Machine-learning estimates, not calculations

ML-predicted r²SCAN+rVV10 predicts that a film of Al(110) on MgPd(110) has a work of separation of 2.26 J m⁻².

ML-predicted r²SCAN+rVV10 gives a film of CaMg<sub>2</sub>N<sub>2</sub>(0001) on rhombohedral MoS<sub>2</sub>(0001) a work of separation of 0.5 J m⁻².

ML-predicted r²SCAN+rVV10 predicts that a film of PdGa(100) on CuAl<sub>2</sub>(101) has a work of separation of 2.45 J m⁻².

ML-predicted r²SCAN+rVV10 predicts that a film of Nb<sub>2</sub>Se(001) on Hf<sub>3</sub>Si<sub>2</sub>(100) has a work of separation of 2 J m⁻².

ML-predicted r²SCAN+rVV10 gives a film of V<sub>2</sub>MoO<sub>8</sub>(010) on BaWO<sub>4</sub>(112) a work of separation of 0.88 J m⁻².

ML-predicted r²SCAN+rVV10 predicts that a film of Pt<sub>3</sub>Ge(211) on BaAg<sub>5</sub>(11-21) has a work of separation of 2.42 J m⁻².

ML-predicted r²SCAN+rVV10 predicts that Co(0001) on top of HfGeO<sub>4</sub>(112) (remark: this method failed a lab check: a work of adhesion's change between two substrates) has a work of separation of 1.9 J m⁻².

ML-predicted r²SCAN+rVV10 gives a film of TiSi<sub>2</sub>(111) [Fddd] on NiSb(10-10) a work of separation of 1.77 J m⁻².

ML-predicted r²SCAN+rVV10 predicts that Fm-3m Pd(111) on P21/c MoO2(100) has a work of separation of 2.06 J m⁻².

ML-predicted r²SCAN+rVV10 gives a film of CdF<sub>2</sub>(111) on Cs<sub>2</sub>ZrCl<sub>6</sub>(111) a work of separation of 0.37 J m⁻².

ML-predicted r²SCAN+rVV10 gives a film of TaC(100) on TaN(10-10) [P-6m2] a work of separation of 1.47 J m⁻².

ML-predicted r²SCAN+rVV10 gives a film of TbMg(100) on ZrPtGe(100) a work of separation of 3.3 J m⁻².